A fitted model's guesses.

Task: estimate the ML-r²SCAN+U+rVV10 result for CsScMnNiCl8 (P2_1).
Answer: hole mass 9.3 m_e

Q: What does ML-r2SCAN give for melt-quenched amorphous Hf₀.₄₁Lu₀.₃₂Sr₀.₂₇O₁.₃₆₇N₀.₁₃₅ (remark: a learned potential made the glass)?
A: The static dielectric constant is 16.1.

Q: What does ML-HSE06 give for the (201) facet of Ca8As5Br (P4_12_12) (from the bulk band edges)?
A: The ionization energy is 3.82 eV.

Q: What does ML-HSE06 give for Ba2TiO3F2 (P4/nmm)?
A: The electronic permittivity is 3.37.

Q: What does ML-r²SCAN, quasi-harmonic to first order give for Na2Ba2GaGe2 (C2/m)?
A: The mean linear thermal expansion at 300 K by r2SCAN is 23.3 10⁻⁶/K.

Q: What does ML-r2SCAN give for Sr2Pd2In (C2/c)?
A: The phonon-limited resistivity at 300 K is 29.7 μΩ cm.

Q: What does ML-r²SCAN+rVV10 give for N13H14Br2 (Pmm2)?
A: The energy of formation is -0.14 eV/atom.

Q: What does ML-r²SCAN with HSE06 band edges give for N on S's site in CuZn2InS4 (I-42m) (remark: further charges may be stable)?
A: The transition level above valence band (0/-1) is 0.67 eV.

Task: estimate the ML-HSE06 result for the (001) surface of MgBe4Te5 (I-4m2) (from the bulk band edges).
Answer: ionization energy 5.22 eV

Task: estimate the ML-r2SCAN result for amorphous Mg35Zn31In18As16 oxide (remark: a learned potential made the glass).
Answer: static dielectric constant 11.9

Task: estimate the ML-r2SCAN result for the (010) facet of Y2NiS (Cmcm).
Answer: work function 2.76 eV

Task: estimate the ML-r²SCAN+rVV10 result for Te2PS3F3 (P-3m1).
Answer: shear modulus 10.5 GPa

Q: What does ML-HSE06 give for La2Al5InRu2O15 (P4/mmm)?
A: The electronic permittivity is 4.41.

Q: What does ML-r²SCAN on a learned potential's paths give for Ag_{i} migration in Ag4Ta3NbO12 (R3) (ion charge: 1, path: the easiest)?
A: The migration barrier is 0.37 eV.

Q: What does ML-r²SCAN+rVV10 give for Al4As2Se3 (Pc) (remark: without LO-TO splitting)?
A: The top optical phonon is 433 cm-1.

Task: estimate the ML-r2SCAN result for the (010) facet of GeO2 (Pbcn).
Answer: ionization energy 8.10 eV